# Values estimated by a neural network for materials that may not exist (not first-principles results)

[ML-DFT-HSE06] Sc2HgS4 [Pnma, orthorhombic], lanthanum incorporated on the mercury sublattice (remark: further charges may be stable): ε(+/0) − Ev = 2.25 eV
[ML-DFT-HSE06] Tl3In8AsP10 [P1], Se on P's site (remark: further charges may be stable): ε(+/0) − Ev = 0.93 eV
[ML-r2SCAN+rVV10 with HSE06 band edges] SnCdCu2Te3S [Cm, monoclinic], nickel incorporated on the copper sublattice (remark: further charges may be stable): ε(+/0) − Ev = 0.29 eV
[ML-DFT-HSE06] copper gallium oxide (CuGaO2) [P63/mmc, hexagonal], missing oxygen atom (remark: further charges may be stable): ε(+/0) − Ev = 0.65 eV
[ML-DD-RSH-CAM] Ge2TeS6 [P2], S on Ge's site (remark: further charges may be stable): ε(+/0) − Ev = 0.98 eV
[ML-r2SCAN+rVV10 with HSE06 band edges] N [Cmce], interstitial H (remark: further charges may be stable): ε(+/0) − Ev = 3.58 eV
[ML-r2SCAN with HSE06 band edges] WZnN2 [P63/mmc, hexagonal], tungsten self-interstitial (remark: further charges may be stable): ε(+/0) − Ev = 0.79 eV
[ML-r2SCAN with HSE06 band edges] NbTaMgO6 [C2/m, monoclinic], hydrogen interstitial (remark: further charges may be stable): ε(+/0) − Ev = 4.09 eV